formula & functional & remark & density ρ [g/cm^3] \\
\hline
a-S47Se37As16 & ML-r²SCAN+rVV10 & a learned potential made the glass & 3.25 \\
amorphous Hf61Sb33Ba6 oxide & ML-r²SCAN+rVV10 & a learned potential made the glass & 7.71 \\
a-Se38Te37Si25 & ML-r²SCAN+rVV10 & a learned potential made the glass & 4.09 \\
a-Al0.86B0.14O1.5 & ML-r²SCAN+rVV10 & a learned potential made the glass & 3.04 \\